Machine-learning estimates, not calculations

surrogate HSE06 gives the nearest-neighbour configuration of Al at a site normally held by Hf and substitutional Ca on the Hf site in HfO2 (space group Pca21) a Fermi-level-dependent binding energy at the host's own trapped hole's level of 1.44 eV.
estimated HSE06 gives a complex of an extra, interstitial H atom and a K atom at an interstitial site in α-GaN (remark: shallow levels aren't counted) a location of ε(+2/0) above the valence band edge of 2.3 eV.
estimated HSE06 predicts that C on O's site next to interstitial Cr in fluorite CeO2 (remark: shallow levels aren't counted) has a 0/-1 level, VBM-referenced of 3.2 eV.
estimated HSE06 predicts that the nearest-neighbour configuration of the Cl_O substitutional defect and a single Mg atom replacing Sn in rutile SnO2 (space group P42/mnm) has a binding energy for Cl_O(+1) + Mg_Sn(-2) → Cl_O–Mg_Sn(-1) of 1.69 eV.
ML-predicted HSE06 gives a nearest-neighbor pair of substitutional Y on the La sublattice and Be at a La site in hexagonal La2O3 (space group P-3m1) an energy lowering upon pairing, Be_La(-1) + Y_La(0) → Be_La–Y_La(-1) of 0.16 eV.
estimated r2SCAN gives mobile interstitial As, q = 0 in SiC (space group P63mc) (4H) a kinetic barrier to long-range diffusion of 1.82 eV.
estimated r2SCAN predicts that Mo_i^+2 in Ge (space group Fd-3m) (diamond-cubic) has a migration energy of 1.03 eV.
surrogate HSE06 predicts that interstitial Cu next to interstitial O in α-Al2O3 (space group R-3c) (remark: shallow levels aren't counted) has a -1/-3 level, VBM-referenced of 7.84 eV.